# Approximate values from a learned model for real and hypothetical materials (not simulated directly)

an ML model of the study of a defect (r²SCAN, against HSE06's band edges, with one trapped carrier's self-interaction removed) predicts that arsenic at the germanium position in olivine-type Mg₂GeS₄ (remark: further charges may be stable) has a ΔEf of the defect at midgap under optimal growth conditions for its formation of 0.86 eV.
ML-r²SCAN with HSE06 band edges gives La vacancy in BaLa2ZnO5 [I4/mcm] (in the growth that favours it most) (remark: further charges may be stable) a midgap formation energy of -0.01 eV.
an ML model of the study of a defect (r²SCAN+rVV10, against HSE06's band edges) predicts that a hydrogen interstitial defect in Pb₂Se₅ [#1] (remark: further charges may be stable) has a ΔEf of the defect at midgap under optimal growth conditions for its formation of 0.69 eV.
ML-r²SCAN with HSE06 band edges predicts that Nb on Er's site in Er2NbO2(SeO3)2Cl [P21] (in the growth that favours it most) (remark: further charges may be stable) has a midgap formation energy of 2.85 eV.